- SbZnFeO5 (#14): ML-r²SCAN+U energy separation to the next valence band of the same spin 0.005 eV
- Rh2ScSn (#225): ML-DFT-r2SCAN Debye temperature (Θ_D) 290 K
- YSbO4 (#119): ML-DD-r²SCANH with spin-orbit coupling DD-r2SCANH minimum direct gap minus fundamental gap 0.301 eV
- DyFeGa (#62): ML-DFT-r2SCAN plasmonic FOM (−Re ε/Im ε) at 633 nm 0.10
- Pd8GeGa2 (#12): ML-DFT-r2SCAN smallest principal value of unscreened ħω_p 4.27 eV
- Zr3WIrIn3 (#174): ML-DFT-r2SCAN Debye temperature (Θ_D) 299 K
- CoSi9 (#166): ML-DFT-r2SCAN ρ_calc 2.89 g/cm^3
- Ag2ZnGeTe4 (I-4), (001) surface, from the bulk band edges: ML-r²SCAN+rVV10 electron affinity (EA) 4.71 eV
- YbPdCd (#62), neutral V_Cd, Cd-rich chemical potentials: ML-DFT-r2SCAN change in net magnetic moment 0.00 Bohr magnetons
- CdV2O6 (Pbcn): ML-r²SCAN+U ρ_calc 5.20 g/cm^3
- Pt2IrF (#166): ML-r²SCAN+rVV10 electronic DOS g(E_F) 0.85 per eV per atom
- SrAs (10-10) [P-62m] covered by Zr2Si (101) [I4/mcm]: ML-r²SCAN+rVV10 with HSE06 band edges (remark: this method failed a lab check) p-type Schottky barrier height 0.70 eV
- Rh5Si (#155): ML-DFT-r2SCAN Poisson ratio (ν) 0.342
- Cs3VNb2(SO4)6 (#147): ML-PBE0 ρ_calc 3.25 g/cm^3
- ferroelectric cesium dihydrogen phosphate: ML-DFT-r2SCAN longitudinal d_max 3.6 pC/N
- Sn2BrF3 (P-3m1): ML-DFT-r2SCAN average phonon frequency 162 cm-1
- Sm2Bi2Zr3O12 (#139): ML-r²SCAN shifted to the HSE06 gap refractive index at 589 nm (E ⊥ c) 2.25
- Ni6Cr5In (#71): ML-DFT-r2SCAN bulk modulus of elasticity 152 GPa
- C8H8ClN3Se (#2): ML-r²SCAN+rVV10 energy difference between the first and second conduction bands 0.07 eV
- BaLiCeAlCo4O11 (#2): ML-r²SCAN+U DOS effective mass m_d* of the conduction band 10.5 m_e
- La8P3Se5 (R-3m): ML-r²SCAN+rVV10 R at λ = 450 nm 24.2 %
- manganese carbonate (#167), Sc_Mn: ML-DFT-HSE06 (remark: further charges may be stable) acceptor level (0/−) below E_c 0.86 eV
- YZnAsAl2 (#107): ML-DFT-r2SCAN (remark: probably metallic, and in good metals electrons carry most of the heat) κ_ph,min 0.826 W m⁻¹ K⁻¹
- YNbCr2 (#123): ML-DFT-r2SCAN imaginary part of the interband dielectric function at 0.5 eV 36.1
- Sc5GaGeS6 (#15): ML-r²SCAN+rVV10 imaginary part of the interband dielectric function at 1.25 eV 5.87
- Sc4Fe3In (#139): ML-DFT-r2SCAN R at λ = 650 nm 46.6 %
- Mn2Al3Hf5N10 (#156): ML-DFT-r2SCAN μ_0M 0.005 T
- TaMnSi (#189): ML-DFT-r2SCAN lowest Drude plasma frequency 1.74 eV
- MgNiRh4O8 (Imma): ML-r²SCAN+U and HSE06 frequency of the most intense IR-active phonon 530 cm-1
- Ag3AuF6 (#14): ML-r²SCAN shifted to the HSE06 gap absorption threshold for vertical transitions at α = 1 μm⁻¹ 2.37 eV
- Y2Rh3In5 (#1): ML-DFT-r2SCAN width of the hyperbolic frequency range 0.000 eV
- Ba3Pd4Sn4 (#12): ML-DFT-r2SCAN R at λ = 450 nm 36.0 %